Estimates, from a fitted model

For each compound: ML-estimated band gap [eV]; ML-estimated highest phonon frequency [cm-1]
Bi2LiMg2 | 0.09 248
Ba2.2Sr0.8Bi1.06N0.97O0.05 | 0.84 404
Sr2GaGeN | 0.66 583
Cu4PtS10Sn2Zn2 | 1.33 363
Na0.6Li0.4Nb3Te4O16 | 3.47 943
TiCo0.94Ni0.06Sb | 0.88 273
Ti3N4 | 0.89 735
Cd0.7Mg0.3Se | 2.46 281
Sc(PbO2)3 | 1.86 650
CdTbSbTe | 0.79 167
GdTlS2 (R-3m) | 2.19 253
Cs2TbAgBr6 | 3.96 192
AlInTe2 | 0.86 331
Li2NiSnS4 | 1.46 420
NaGaGe3S8 | 3.12 462
Ti2Al6Cd3S16 | 2.16 507